Estimates from a network trained on simulations.

ML-DFT (r2SCAN) predicts that Sr2TiRuO6 (strontium titanium ruthenium oxide) in P4/mmm has a bulk modulus of 195 GPa.
ML-RPBE predicts that the (1 1 0) facet of intermetallic Fe8Au in I4/mmm has an adsorption energy of atomic carbon at the GGA-RPBE level of 1.24 eV.